Machine-learning estimates, not calculations

According to surrogate r²SCAN+rVV10, a tetragonal ZnP2(001)/orthorhombic Ca2SiO4(100) junction has a work of separation of 1 J/m².
According to surrogate r²SCAN+rVV10, a tetragonal Sn(100)/orthorhombic YGe(010) junction has a work of separation of 1.6 J/m².
At the surrogate r²SCAN+rVV10 level, a cubic TiC(100)/tetragonal NiF2(110) junction (remark: this method failed a lab check: work of separation) shows a work of separation of 1.2 J/m².
According to surrogate r²SCAN+rVV10, P63/mmc Co(10-11) on Pn-3m SiC2N4(100) (remark: this method failed a lab check: work of separation) has a work of separation of 1 J/m².
According to surrogate r²SCAN+rVV10, Pm-3m HoHg(100) on R-3c Ga2O3(0001) (remark: this method failed a lab check: work of separation) has a work of separation of 3.2 J/m².
According to surrogate r²SCAN+rVV10, a film of CuPd(110) on Li3PO4(010) (remark: this method failed a lab check: a work of adhesion's change between two substrates) has a work of separation of 0.8 J/m².
At the surrogate r²SCAN+rVV10 level, Pm-3m Ni3Si(111) on Fm-3m BaF2(111) (remark: this method failed a lab check: work of separation) shows a work of separation of 0.6 J/m².
According to surrogate r²SCAN+rVV10, a hexagonal LiPd(0001)/orthorhombic Ag3Sn(100) junction has a work of separation of 2.2 J/m².
According to surrogate r²SCAN+rVV10, P6/mmm CoSn(0001) on P-3m1 SrMg2Sb2(0001) (remark: this method failed a lab check: work of separation) has a work of separation of 1.6 J/m².
At the surrogate r²SCAN+rVV10 level, Ca(111) on MgWO4(−111) (wolframite structure) (remark: this method failed a lab check: a work of adhesion's change between two substrates) shows a work of separation of 1.7 J/m².
At the surrogate r²SCAN+rVV10 level, a hexagonal ScTe(10-10)/NiAs-type RhTe(10-11) junction shows a work of separation of 1.1 J/m².
According to surrogate r²SCAN+rVV10, a L21 Co2MnAl(111)/zinc-blende BeTe(111)A junction (remark: this method failed a lab check: work of separation) has a work of separation of 2.4 J/m².
At the surrogate r²SCAN+rVV10 level, C2/m TaAs2(20-1) on P-3m1 ZrTe2(0001) shows a work of separation of 0.4 J/m².
According to surrogate r²SCAN+rVV10, an orthorhombic CrB(021)/monoclinic TiS3(001) junction (remark: this method failed a lab check: work of separation) has a work of separation of 3.5 J/m².
At the surrogate r²SCAN+rVV10 level, a perovskite SrBiO3(011)/trigonal CaO2H2(0001) junction shows a work of separation of 0.7 J/m².
At the surrogate r²SCAN+rVV10 level, a β-Ta2N(0001)/bcc Nb(110) junction shows a work of separation of 5.3 J/m².
At the surrogate r²SCAN+rVV10 level, a C15 YRh2(100)/hexagonal WS2(0001) junction (remark: this method failed a lab check: work of separation) shows a work of separation of 1.3 J/m².
According to surrogate r²SCAN+rVV10, P6222 CrSi2(10-10) on Pnma SrH2(100) has a work of separation of 1.7 J/m².
At the surrogate r²SCAN+rVV10 level, a cubic ZrRu(110)/rhombohedral AlF3(01-12) junction (remark: this method failed a lab check: work of separation) shows a work of separation of 1 J/m².
At the surrogate r²SCAN+rVV10 level, a hexagonal Pd2Ge(11-21)/TiO2(100) [P42/mnm] junction (remark: this method failed a lab check: work of separation) shows a work of separation of 0.7 J/m².
At the surrogate r²SCAN+rVV10 level, Tl(0001) on YF3(010) (β-YF3 structure) (remark: this method failed a lab check: a work of adhesion's change between two substrates) shows a work of separation of 0.3 J/m².
According to surrogate r²SCAN+rVV10, a B2 YAg(110)/tetragonal CuMnAs(001) junction has a work of separation of 3 J/m².
At the surrogate r²SCAN+rVV10 level, a rhombohedral SrSn2As2(0001)/tetragonal Pd4S(001) junction shows a work of separation of 2.3 J/m².
At the surrogate r²SCAN+rVV10 level, a tetragonal AuI(001)/orthorhombic SrN6(001) junction shows a work of separation of 0.2 J/m².
At the surrogate r²SCAN+rVV10 level, an orthorhombic Cr3C2(001)/tetragonal FeGa3(001) junction (remark: this method failed a lab check: work of separation) shows a work of separation of 3.4 J/m².
According to surrogate r²SCAN+rVV10, Pm-3m SrHg(110) on Cmcm YGe3(010) has a work of separation of 1.7 J/m².
At the surrogate r²SCAN+rVV10 level, a film of CuPd(110) on N-ended tungsten carbide-type TaN(10−12) (remark: this method has passed no lab check, and failed one on pairs that react) shows a work of separation of 2.1 J/m².
At the surrogate r²SCAN+rVV10 level, Fm-3m ScB12(100) on P63/mmc Mg(10-10) shows a work of separation of 2.7 J/m².
According to surrogate r²SCAN+rVV10, a cubic NaCl(110)/hexagonal CaIn2P2(10-10) junction has a work of separation of 0.4 J/m².
At the surrogate r²SCAN+rVV10 level, a bcc Nb(100)/tetragonal TiAl3(101) junction shows a work of separation of 3.8 J/m².
According to surrogate r²SCAN+rVV10, a rhombohedral Ti5Al2C3(0001)/trigonal TiSe2(0001) junction has a work of separation of 2.9 J/m².
According to surrogate r²SCAN+rVV10, a rhombohedral RbHoO2(10-14)/scheelite-type CaZnF4(001) junction has a work of separation of 0.8 J/m².